Compound	Symmetry	Method	Remark	Result
calcium hydride bromide (CaHBr)	P4/nmm	ML-r²SCAN	without LO-TO splitting	ω_max(Γ) 1034 1/cm
amorphous Ge36As33Te23Se8	-	ML-HSE	a learned potential made the glass	predicted band gap (tail states excluded) 1.41 eV